Machine-learning estimates, not calculations

Calculations on orthorhombic Pb3O4 (100) covered by cubic V3Sn (110) with ML-predicted r2SCAN+rVV10 (remark: this method failed a lab check: work of separation) yield a W_sep of 4.67 J m⁻². Calculations on cubic Si (100) covered by orthorhombic MoO3 (100) with ML-predicted r2SCAN+rVV10 yield a W_sep of 3.74 J m⁻². With ML-predicted r2SCAN+rVV10, we obtain for orthorhombic Y3Ge4 (001) covered by α-Tl (10-10) a W_sep of 1.2 J m⁻². Calculations on cubic ScPt (110) covered by CsCl-type PrMg (110) with ML-predicted r2SCAN+rVV10 yield a W_sep of 2.12 J m⁻². Calculations on trigonal Sc2C (0001) covered by tetragonal MoO2 (101) with ML-predicted r2SCAN+rVV10 yield a W_sep of 3.92 J m⁻². Calculations on NaCl-type TbAs (100) covered by orthorhombic PtGe2 (101) with ML-predicted r2SCAN+rVV10 yield a W_sep of 1.35 J m⁻². Calculations on tetragonal Cu2ZnGeSe4 (001) covered by cubic LaRh2 (100) with ML-predicted r2SCAN+rVV10 (remark: this method failed a lab check: work of separation) yield a W_sep of 2.18 J m⁻². Calculations on P63/mcm Ta5N6(0001) on Fd-3m TiW(110) [bcc (110)] with ML-predicted r2SCAN+rVV10 yield a W_sep of 2.76 J m⁻². Calculations on cubic CsCl (100) covered by antiferroelectric PbZrO3 (001) with ML-predicted r2SCAN+rVV10 yield a W_sep of 0.67 J m⁻². With ML-predicted r2SCAN+rVV10, we obtain for Pm-3m TiIr3(110) on P-3m1 Sc2C(01-11) a W_sep of 4.07 J m⁻². With ML-predicted r2SCAN+rVV10, we obtain for C2/m NbTe2(20-1) on Cmc21 Zn2PN3(100) (remark: this method failed a lab check: work of separation) a W_sep of 0.47 J m⁻². With ML-predicted r2SCAN+rVV10, we obtain for cubic Li2Se (111) covered by hexagonal Tc (0001) (remark: this method failed a lab check: work of separation) a W_sep of 0.95 J m⁻². Calculations on Pmmn Cu3Al(001) on Pnma LaBO3(100) with ML-predicted r2SCAN+rVV10 (remark: this method failed a lab check: work of separation) yield a W_sep of 1.17 J m⁻². Calculations on Cmcm ZrSi2(010) on Fdd2 Ag2O3(010) with ML-predicted r2SCAN+rVV10 (remark: this method failed a lab check: work of separation) yield a W_sep of 9.94 J m⁻². Calculations on hexagonal ZnO (0001)A covered by hexagonal TaS2 (0001) with ML-predicted r2SCAN+rVV10 (remark: this method failed a lab check: work of separation) yield a W_sep of 1.26 J m⁻². Calculations on orthorhombic SrCaGe (001) covered by rhombohedral In6WO12 (0001) with ML-predicted r2SCAN+rVV10 yield a W_sep of 1.51 J m⁻². Calculations on trigonal ZrTe2 (0001) covered by hexagonal AuSn (10-11) with ML-predicted r2SCAN+rVV10 yield a W_sep of 0.67 J m⁻². With ML-predicted r2SCAN+rVV10, we obtain for body-centered cubic Ta (110) covered by tetragonal BaNb4O6 (100) a W_sep of 3.55 J m⁻². Calculations on rhombohedral KLaO2 (10-14) covered by monoclinic TaSb2 (001) with ML-predicted r2SCAN+rVV10 (remark: this method failed a lab check: work of separation) yield a W_sep of 1.1 J m⁻². Calculations on TiAl(101) on LiTaO3(10−10) (lithium niobate structure) with ML-predicted r2SCAN+rVV10 (remark: this method failed a lab check: a work of adhesion's change between two substrates) yield a W_sep of 2.04 J m⁻². Calculations on cubic CaSe (100) covered by orthorhombic CaNb2O4 (100) with ML-predicted r2SCAN+rVV10 yield a W_sep of 0.69 J m⁻². Calculations on VB (101) covered by Fe (110) with ML-predicted r2SCAN+rVV10 (remark: this method has passed no lab check, and failed one on pairs that react) yield a W_sep of 4.9 J m⁻². With ML-predicted r2SCAN+rVV10, we obtain for Fm-3m Th(100) on Fm-3m Pb(111) a W_sep of 1.83 J m⁻². Calculations on P63/mmc Hf(10-11) on I-42d CuInSe2(103) with ML-predicted r2SCAN+rVV10 (remark: this method failed a lab check: work of separation) yield a W_sep of 2.75 J m⁻². Calculations on monoclinic Ag2SiS3 (001) covered by hexagonal InGaO3 (10-12) with ML-predicted r2SCAN+rVV10 yield a W_sep of 0.52 J m⁻². With ML-predicted r2SCAN+rVV10, we obtain for P6/mmm ThNi2(10-11) on P63/mmc Re(10-10) a W_sep of 4.09 J m⁻². Calculations on Fm-3m Ir(100) on R-3m Ti5Al2C3(0001) with ML-predicted r2SCAN+rVV10 yield a W_sep of 6.84 J m⁻². With ML-predicted r2SCAN+rVV10, we obtain for face-centered cubic Pt (111) covered by orthorhombic ZrSi (010) a W_sep of 4.62 J m⁻². Calculations on Fm-3m NbC(100) on I-42m Cu2CdSiTe4(001) with ML-predicted r2SCAN+rVV10 (remark: this method failed a lab check: work of separation) yield a W_sep of 1.01 J m⁻². With ML-predicted r2SCAN+rVV10, we obtain for orthorhombic BaI2 (001) covered by rhombohedral PtTe (0001) (remark: this method failed a lab check: work of separation) a W_sep of 0.31 J m⁻². Calculations on R-3m Bi3Se4(0001) on I4/mcm CuAl2(101) with ML-predicted r2SCAN+rVV10 yield a W_sep of 0.98 J m⁻². With ML-predicted r2SCAN+rVV10, we obtain for rhombohedral SrZrN2 (10-14) covered by β-DyH2 (110) (remark: this method failed a lab check: work of separation) a W_sep of 1.11 J m⁻².